- K2LiAsO4 [Cmc21]: ML-r²SCAN static dielectric constant ε_0 7.0
- Ag3 Co2 Y8 [C2/m]: ML-r²SCAN formation energy -0.12 eV/atom
- Mg2B2O5 (dimagnesium diborate) [P1], B–Mg exchange defect, charge: 0: ML-r²SCAN E_f (close antisite pair) 3.08 eV
- P4/mmm Ba2Nb5O9(001) on P42/mnm TiO2(101): ML-r2SCAN+rVV10 (remark: this method failed a lab check) interface separation energy 1.55 J m⁻²
- Ag12 Mg4 Ti9 V2 [P-3m1], (01-12) face: ML-r²SCAN surface energy 1.42 J m⁻²
- Br2 N1 Na5 [Immm], at 300 K: ML-r²SCAN isotope-pure lattice thermal conductivity (LTC) 1.04 W/(m K)
- Ga1 K1 Mn3 O8 Zn1 [P213]: ML-r2SCAN+U formation energy -1.97 eV/atom
- ZnSnS2 [R-3m], (10-14) surface: ML-r²SCAN surface energy 0.14 J m⁻²